Estimates for ideal, clean interfaces

- Al-terminated 211 MAX-structured Ta2AlC(0001) with a Ru(0001) overlayer: ML-estimated r2SCAN+rVV10 (remark: this method has passed no lab check, and failed one on pairs that react) reversible work per unit area to separate the interface into two free surfaces 4.69 J m-2
- orthorhombic CaTi2O4(001)/hexagonal VB2(10-12): ML-estimated r2SCAN+rVV10 work per unit area to separate the interface into two free surfaces 2.32 J m-2
- B2 TiRe(100)/tetragonal GeO2(100): ML-estimated r2SCAN+rVV10 (remark: this method failed a lab check: work of separation) work per unit area to separate the interface into two free surfaces 2.78 J m-2
- Pnma NiSi(001) on C2 Ni5Ge3(110): ML-estimated r2SCAN+rVV10 work per unit area to separate the interface into two free surfaces 3.55 J m-2
- hexagonal NiSb(10-10)/tetragonal SnO2(100): ML-estimated r2SCAN+rVV10 (remark: this method failed a lab check: work of separation) work per unit area to separate the interface into two free surfaces 0.63 J m-2
- P63/mmc Os(10-11) on R-3m KSmS2(10-11): ML-estimated r2SCAN+rVV10 (remark: this method failed a lab check: work of separation) work per unit area to separate the interface into two free surfaces 1.46 J m-2
- cubic Yb(110)/hexagonal NbSi2(10-10): ML-estimated r2SCAN+rVV10 work per unit area to separate the interface into two free surfaces 2.47 J m-2
- orthorhombic Nb2B3(010)/tetragonal Ti5Si4(100): ML-estimated r2SCAN+rVV10 work per unit area to separate the interface into two free surfaces 3.98 J m-2
- tetragonal Mo2B(101)/C49 ZrSi2(001): ML-estimated r2SCAN+rVV10 work per unit area to separate the interface into two free surfaces 3.97 J m-2
- orthorhombic BaPbO3(001)/cubic InAs(100): ML-estimated r2SCAN+rVV10 work per unit area to separate the interface into two free surfaces 1.51 J m-2
- Cmc21 WP2(010) on Im-3m Na(110): ML-estimated r2SCAN+rVV10 work per unit area to separate the interface into two free surfaces 1.44 J m-2
- orthorhombic W2C(111)/rhombohedral CuInO2(01-12): ML-estimated r2SCAN+rVV10 (remark: this method failed a lab check: work of separation) work per unit area to separate the interface into two free surfaces 2.35 J m-2
- BaO-terminated cubic perovskite-structured BaSnO3(001) with a Ce(111) overlayer: ML-estimated r2SCAN+rVV10 (remark: this method failed a lab check: a work of adhesion's change between two substrates) reversible work per unit area to separate the interface into two free surfaces 1.48 J m-2
- cubic ZrB12(111)/hexagonal SrPd5(10-10): ML-estimated r2SCAN+rVV10 work per unit area to separate the interface into two free surfaces 3.94 J m-2
- orthorhombic YSi(001)/tetragonal BaMoO4(101): ML-estimated r2SCAN+rVV10 (remark: this method failed a lab check: work of separation) work per unit area to separate the interface into two free surfaces 1.12 J m-2
- cubic Ag2O(110)/fluorite CaF2(110): ML-estimated r2SCAN+rVV10 work per unit area to separate the interface into two free surfaces 0.94 J m-2
- Im-3m Cr(100) on F-43m BAs(100): ML-estimated r2SCAN+rVV10 (remark: this method failed a lab check: work of separation) work per unit area to separate the interface into two free surfaces 3.09 J m-2
- cubic ScB12(111)/C15 ZrW2(111): ML-estimated r2SCAN+rVV10 work per unit area to separate the interface into two free surfaces 7.47 J m-2
- cubic BaSnO3(110)/cubic TlBr(110): ML-estimated r2SCAN+rVV10 work per unit area to separate the interface into two free surfaces 0.95 J m-2
- hexagonal Cr2AlC(0001)/cubic YSe(100): ML-estimated r2SCAN+rVV10 work per unit area to separate the interface into two free surfaces 2.12 J m-2
- β-W(110)/TaN(10-10) [P-6m2]: ML-estimated r2SCAN+rVV10 work per unit area to separate the interface into two free surfaces 3.95 J m-2
- I4/mmm Sr2TiO4(001) on Pm-3m SrZrO3(110): ML-estimated r2SCAN+rVV10 work per unit area to separate the interface into two free surfaces 0.97 J m-2
- P-3m1 Sc2C(0001) on I41/a SrAu2O4(112): ML-estimated r2SCAN+rVV10 (remark: this method failed a lab check: work of separation) work per unit area to separate the interface into two free surfaces 6.44 J m-2
- β-Mn-type Mo3Al2C(100)/tetragonal NbP(001): ML-estimated r2SCAN+rVV10 work per unit area to separate the interface into two free surfaces 4.51 J m-2
- CsCl-type NdCd(100)/orthorhombic La3TaO7(001): ML-estimated r2SCAN+rVV10 (remark: this method failed a lab check: work of separation) work per unit area to separate the interface into two free surfaces 1.66 J m-2
- orthorhombic IrGe(101)/rhombohedral HgIn(01-12): ML-estimated r2SCAN+rVV10 work per unit area to separate the interface into two free surfaces 1.82 J m-2
- cubic MgPd(111)/cubic AlP(100): ML-estimated r2SCAN+rVV10 (remark: this method failed a lab check: work of separation) work per unit area to separate the interface into two free surfaces 2.43 J m-2
- scheelite-structured LiYF4(101) with a NiAl(110) overlayer: ML-estimated r2SCAN+rVV10 (remark: this method failed a lab check: a work of adhesion's change between two substrates) reversible work per unit area to separate the interface into two free surfaces 0.47 J m-2
- hexagonal TaS2(0001)/4H-CdBr2(0001): ML-estimated r2SCAN+rVV10 (remark: this method failed a lab check: work of separation) work per unit area to separate the interface into two free surfaces 0.21 J m-2
- bcc Cr(100)/tetragonal Hf2Ge(112): ML-estimated r2SCAN+rVV10 work per unit area to separate the interface into two free surfaces 2.86 J m-2
- hexagonal Tb(0001)/cubic LaH2(111): ML-estimated r2SCAN+rVV10 work per unit area to separate the interface into two free surfaces 1.79 J m-2
- tetragonal CoSn2(101)/tetragonal CuAlSe2(101): ML-estimated r2SCAN+rVV10 (remark: this method failed a lab check: work of separation) work per unit area to separate the interface into two free surfaces 0.68 J m-2